Calculated results with some random noise added

Task: estimate the approximate DFT-HSE06 result for a defect pair of Lu on the Hf site and C on the O site in monoclinic HfO2 (P21/c) (remark: the host may rearrange around C_O–Lu_Hf(+5); C_O–Lu_Hf(+5) may not be converged).
Answer: (3+/5+) thermodynamic transition level above the valence band edge 2.23 eV